ML-DFT-r2SCAN predicts that AsCa4GeTe2 (P2/m, no. 10) has a C13 of 29 GPa.

ML-r2SCAN+rVV10 gives BiSnI5 (Pna21) a vibrational free energy at 1000 K of -632 meV atom⁻¹.

ML-DFT-r2SCAN gives Dy2IrPdY (P4/nmm, no. 129) a N(EF) of 0.590 per eV per atom.

ML-DFT-r2SCAN gives Ta5Al (P4/mmm) a cohesive energy of 7.33 eV/atom.

ML-DFT-r2SCAN predicts that Cu2InLa (Pmma, no. 51) has a T_vis of a 10 nm film of 27.0 %.

ML-r2SCAN shifted to the HSE06 gap gives Na5Ho2Np2Hg2BiO16 (Pc) an ideal solar cell efficiency η (thickness L = 0.5 μm, direct absorption) of 7.6 %.

ML-DFT-r2SCAN predicts that CrNi2Rh (P4/mmm, no. 123) has a C44 of 147.0 GPa.

ML-DFT-r2SCAN gives N2S3Sc4 (C2/m, no. 12) a highest zone-center longitudinal optical phonon frequency of 780 cm-1.